Approximate values: calculated results with some random noise added.

With approximate r2SCAN, the Gibbs free energy of grain boundary segregation for Mo alloyed with La (T = 900 K) is -2.1 eV.
Density functional theory with approximate r2SCAN puts the Gibbs free energy of grain boundary segregation for I in Al at 500 K at -1.84 eV.
If you need the Gibbs free energy of grain boundary segregation for Zr in Mo at 500 K, approximate r2SCAN gives -0.68 eV.
The Gibbs free energy of grain boundary segregation that approximate r2SCAN assigns to Ni alloyed with Pt (T = 550 K) is about -0.4 eV.
The entry for In in Ru at 400 K records the approximate r2SCAN Gibbs free energy of grain boundary segregation as about -0.96 eV.
For the Gibbs free energy of grain boundary segregation of Co alloyed with K (T = 400 K), approximate r2SCAN yields -2.54 eV.
This section concerns W alloyed with Ru (T = 700 K), whose Gibbs free energy of grain boundary segregation in approximate r2SCAN is -1.24 eV.
[approximate r2SCAN] The Gibbs free energy of grain boundary segregation for Ir alloyed with Sr (T = 750 K) is -2.51 eV.
The approximate r2SCAN value of the Gibbs free energy of grain boundary segregation for Sr in Ti at 850 K is -0.4 eV.
For Pd alloyed with Mo (T = 500 K), approximate r2SCAN gives the Gibbs free energy of grain boundary segregation as -0.17 eV.
The Gibbs free energy of grain boundary segregation for Co alloyed with Tl (T = 700 K), according to approximate r2SCAN, is about -1.1 eV.
For Au alloyed with Te (T = 700 K), the Gibbs free energy of grain boundary segregation at the approximate r2SCAN level of theory is about -0.31 eV.
The approximate r2SCAN Gibbs free energy of grain boundary segregation for Pt alloyed with Zn (T = 650 K) is -0.11 eV.
For a system consisting of Br in Co at 550 K, the approximate r2SCAN Gibbs free energy of grain boundary segregation is about -1.6 eV.
Within the approximate r2SCAN approximation, the Gibbs free energy of grain boundary segregation for Ru alloyed with Si (T = 400 K) takes the value -1.08 eV.
When gallium in hexagonal close-packed cobalt at 750 K is treated with approximate r2SCAN, the Gibbs free energy of grain boundary segregation is about -0.06 eV.
Approximate r2SCAN Gibbs free energy of grain boundary segregation for Ni alloyed with Sb (T = 600 K): -0.5 eV.
Checked the approximate r2SCAN Gibbs free energy of grain boundary segregation for Mo alloyed with Ti (T = 550 K) and got 0.0 eV.
